These calculated values have been blurred a little, so none is exact.

For a film of hexagonal Sc2O2S (0001) on orthorhombic LaYO3 (110), the approximate r2SCAN+rVV10 with HSE06 band edges valence offset (film less substrate) is about 1.53 eV.
Within approximate r2SCAN+rVV10 with HSE06 band edges, the valence offset (film less substrate) for a film of tetragonal Si3Ge (112) [diamond structure (110)] on trigonal GeO2 (10-10) comes to 3.66 eV.
Method: approximate r2SCAN+rVV10 with HSE06 band edges; property: valence offset (film less substrate); structure: a film of rhombohedral BiFeO3 (11-20) on orthorhombic LaInO3 (100); value: 0.8 eV.
The short answer is that the approximate r2SCAN+rVV10 with HSE06 band edges valence offset (film less substrate) for a film of orthorhombic SiSe2 (110) on tetragonal CdGeAs2 (100) is -1.88 eV.
The table lists the approximate r2SCAN+rVV10 with HSE06 band edges valence offset (film less substrate) for a film of tetragonal InGaP2 (112) [zincblende (110)] on cubic SiC2N4 (110) as about 1.9 eV.
The approximate r2SCAN+rVV10 with HSE06 band edges result for the valence offset (film less substrate) of a film of cubic PbS (100) on cubic Ca3PN (100) is about -1.15 eV.
Our approximate r2SCAN+rVV10 with HSE06 band edges estimate of the valence offset (film less substrate) for I41/a SrWO4(001) on C2/m As2Te3(001) is about -3.5 eV.
Our approximate r2SCAN+rVV10 with HSE06 band edges estimate of the valence offset (film less substrate) for a film of cubic Si (100) on SiO2 (101) [P43212] is about 4.98 eV.
For a system consisting of a film of tetragonal BaAl2Te4 (100) on rhombohedral AgInO2 (01-12), the approximate r2SCAN+rVV10 with HSE06 band edges valence offset (film less substrate) is about 0.9 eV.
